Estimated by a model fitted to DFT

Task: estimate the ML-estimated HSE06 result for the zirconium-vacancy pair (Zr(Ga)–Vac(Ga)) in gallium arsenide (remark: shallow levels aren't counted).
Answer: transition level above valence band (-1/-2) 0.45 eV

Task: estimate the ML-r2SCAN result for nitrogen interstitial migration in zinc oxide (q = -1).
Answer: migration barrier 1.56 eV

Q: What does ML-estimated HSE06 give for the fluorine–vacancy pair moving on the tellurium sublattice in zinc telluride (q = +2)?
A: The migration barrier is 1.71 eV.

Q: What does estimated HSE06 give for a substitutional carbon impurity at the oxygen site paired with a vanadium interstitial defect in disilicon dinitride oxide (space group Cmc2_1, No. 36) (remark: shallow levels aren't counted)?
A: The transition level above valence band (0/-1) is 3.99 eV.

Q: What does ML-HSE06 give for the sodium-chlorine pair (Na(Mg)–Cl(i)) in magnesium oxide?
A: The binding energy (positive if they attract) (Fermi level at mid-gap) is 0.71 eV.

Task: estimate the ML-estimated HSE06 result for the niobium-titanium pair (Nb(Al)–Ti(Al)) in alpha-aluminum oxide (space group R-3c, No. 167) (remark: shallow levels aren't counted).
Answer: transition level below conduction band (-2/-3) 0.11 eV

Task: estimate the ML-estimated HSE06 result for Si on Ga's site next to Ta on Ga's site in InGaZnO4 (space group P2/m) (an ordered alloy).
Answer: binding energy (positive if they attract) (between neutral defects) -0.41 eV

Task: estimate the estimated HSE06 result for Be on Si's site next to Sn on Hf's site in HfSiO4 (space group I41/amd) (remark: shallow levels aren't counted).
Answer: transition level below conduction band (+1/0) 6.63 eV

Task: estimate the ML-predicted HSE06 result for Cl on O's site next to Na on Ge's site in alpha-quartz GeO2 (space group P3121).
Answer: binding energy (positive if they attract) (Cl_O(+1) + Na_Ge(-2) → Cl_O–Na_Ge(-1)) 2.81 eV

Task: estimate the ML-HSE06 result for Cu on Ga's site next to N on O's site in beta-Ga2O3 (space group C2/m) (remark: shallow levels aren't counted).
Answer: transition level above valence band (-1/-2) 3.03 eV

Q: What does ML-estimated HSE06 give for the gallium-hafnium pair (Ga(Si)–Hf(Si)) in beta-silicon nitride?
A: The binding energy (positive if they attract) (Ga_Si(-1) + Hf_Si(-2) → Ga_Si–Hf_Si(-3)) is -0.88 eV.

Q: What does ML-HSE06 give for the silicon-tungsten pair (Si(Hf)–W(Hf)) in polar orthorhombic hafnia (space group Pca2_1, No. 29)?
A: The binding energy (positive if they attract) (Si_Hf(0) + W_Hf(+2) → Si_Hf–W_Hf(+2)) is 0.74 eV.

Q: What does estimated HSE06 give for Ca on Si's site next to interstitial O in α-quartz SiO2 (space group P3221)?
A: The binding energy (positive if they attract) (Fermi level at the valence band's top) is 2.4 eV.

Task: estimate the surrogate HSE06 result for silicon interstitial migration in germanium (q = -2).
Answer: migration barrier 0.77 eV

Task: estimate the ML-predicted HSE06 result for antimony interstitial migration in tetragonal tin monoxide (space group P4/nmm, No. 129) (q = -1).
Answer: migration barrier 0.77 eV

Task: estimate the surrogate HSE06 result for the germanium-tungsten pair (Ge(La)–W(La)) in rhombohedral LAO.
Answer: binding energy (positive if they attract) (Ge_La(+1) + W_La(+2) → Ge_La–W_La(+3)) 0.3 eV

Task: estimate the ML-estimated HSE06 result for the carbon-chromium pair (C(Hf)–Cr(i)) in HZO (space group Pc, No. 7) (ordered alloy).
Answer: binding energy (positive if they attract) (C_Hf(-1) + Cr_i(0) → C_Hf–Cr_i(-1)) 2.56 eV

Q: What does ML-predicted HSE06 give for a substitutional sulfur impurity at the nitrogen site paired with a vanadium interstitial defect in c-boron nitride (remark: shallow levels aren't counted)?
A: The transition level above valence band (+1/0) is 4.13 eV.

Q: What does estimated HSE06 give for the arsenic-copper pair (As(Si)–Cu(i)) in silicon?
A: The binding energy (positive if they attract) (between neutral defects) is 0.43 eV.

Q: What does ML-estimated HSE06 give for C on S's site next to Sc on W's site in 2H-WS2 (space group P63/mmc)?
A: The binding energy (positive if they attract) (Fermi level at the valence band's top) is 0.59 eV.

Task: estimate the ML-estimated HSE06 result for the iron-zinc pair (Fe(Al)–Zn(Al)) in aluminum nitride (remark: shallow levels aren't counted).
Answer: transition level above valence band (-1/-2) 3.99 eV

Task: estimate the ML-HSE06 result for In on Si's site next to interstitial Na in 3C-SiC (space group F-43m).
Answer: binding energy (positive if they attract) (In_Si(-1) + Na_i(+1) → In_Si–Na_i(0)) 0.69 eV

Task: estimate the surrogate r2SCAN result for aluminum interstitial migration in zircon-type ZrSiO4 (space group I4_1/amd, No. 141) (q = +1).
Answer: migration barrier 1.18 eV

Task: estimate the estimated HSE06 result for the tungsten-vacancy pair (W(Ti)–Vac(O)) in anatase (titanium dioxide).
Answer: binding energy (positive if they attract) (W_Ti(+2) + v_O(+2) → W_Ti–v_O(+4)) -0.29 eV

Task: estimate the estimated HSE06 result for the vacancy-lithium pair (Vac(Ge)–Li(i)) in zinc blende SiGe (space group F-43m, No. 216) (ordered alloy) (remark: shallow levels aren't counted).
Answer: transition level above valence band (0/-1) 0.35 eV

Q: What does ML-estimated HSE06 give for the arsenic-vacancy pair (As(In)–Vac(In)) in indium phosphide (remark: shallow levels aren't counted)?
A: The transition level above valence band (0/-1) is 0.55 eV.

Q: What does estimated HSE06 give for the tungsten-fluorine pair (W(Ga)–F(i)) in CuAu-I ordered GaInAs2 (space group P-4m2, No. 115) (ordered alloy)?
A: The binding energy (positive if they attract) (W_Ga(+1) + F_i(-1) → W_Ga–F_i(0)) is 0.53 eV.

Q: What does ML-estimated HSE06 give for the phosphorus-zinc pair (P(La)–Zn(La)) in hexagonal lanthana?
A: The binding energy (positive if they attract) (P_La(-2) + Zn_La(-1) → P_La–Zn_La(-3)) is 0.39 eV.

Q: What does ML-HSE06 give for the carbon-sulfur pair (C(O)–S(O)) in bixbyite indium(III) oxide (space group Ia-3, No. 206) (remark: shallow levels aren't counted)?
A: The transition level above valence band (+4/+2) is 1.99 eV.

Task: estimate the ML-r2SCAN result for the scandium–vacancy pair moving on the cadmium sublattice in cadmium telluride (q = -1).
Answer: migration barrier 1.19 eV

Task: estimate the ML-estimated HSE06 result for the germanium-nitrogen pair (Ge(Be)–N(O)) in wurtzite beryllium oxide.
Answer: binding energy (positive if they attract) (Ge_Be(0) + N_O(-1) → Ge_Be–N_O(-1)) 0.81 eV

Q: What does ML-predicted r2SCAN give for zinc interstitial migration in diamond-cubic carbon (space group Fd-3m, No. 227) (q = +2)?
A: The migration barrier is 1.23 eV.